Machine-learning estimates, not calculations

{"compound": "tetragonal NbAs(103) on cubic Nb₃Sn(110)", "method": "estimated r2SCAN+rVV10", "work of separation [J/m²]": 3.61}
{"compound": "rock-salt LaBi(100) on tetragonal NbP(001)", "method": "estimated r2SCAN+rVV10", "work of separation [J/m²]": 2.66}
{"compound": "orthorhombic K₂PtS₂(011) on cubic Ge(111)", "method": "estimated r2SCAN+rVV10", "work of separation [J/m²]": 0.58}
{"compound": "Y(0001) on MoSi₂(110)", "method": "estimated r2SCAN+rVV10", "remark": "this method has passed no lab check, and failed one on pairs that react", "work of separation [J/m²]": 3.08}
{"compound": "Ni(111) on NaF(110)", "method": "estimated r2SCAN+rVV10", "remark": "this method failed a lab check: a work of adhesion's change between two substrates", "work of separation [J/m²]": 0.6}
{"compound": "P-3m1 SrMg2Bi2(0001) on P4/nmm AgLaOS(102)", "method": "estimated r2SCAN+rVV10", "work of separation [J/m²]": 1.04}
{"compound": "fcc Pt(111) on rhombohedral KPrS₂(101̄4)", "method": "estimated r2SCAN+rVV10", "remark": "this method failed a lab check: work of separation", "work of separation [J/m²]": 1.35}
{"compound": "hexagonal Ti(0001) on cubic Ba₃SnO(110)", "method": "estimated r2SCAN+rVV10", "work of separation [J/m²]": 1.42}
{"compound": "L12 Ni₃Si(111) on hexagonal K₃As(0001)", "method": "estimated r2SCAN+rVV10", "remark": "this method failed a lab check: work of separation", "work of separation [J/m²]": 0.87}
{"compound": "Im-3m Ta(111) on Cmc21 SrBi2Ta2O9(100)", "method": "estimated r2SCAN+rVV10", "remark": "this method failed a lab check: work of separation", "work of separation [J/m²]": 4.03}
{"compound": "hexagonal Hf₅Ge₃(101̄0) on fcc Pd(111)", "method": "estimated r2SCAN+rVV10", "work of separation [J/m²]": 5.08}
{"compound": "Cmcm TiSi2(010) on Pnma SnSe(100)", "method": "estimated r2SCAN+rVV10", "remark": "this method failed a lab check: work of separation", "work of separation [J/m²]": 1.45}